Formula, Space group, Functional, vib. free energy (1000 K) [meV atom⁻¹]
cubic YTe, Fm-3m, ML-r2SCAN+rVV10, -509
AgAl3As2Se2, P-4m2, ML-r2SCAN+rVV10, -374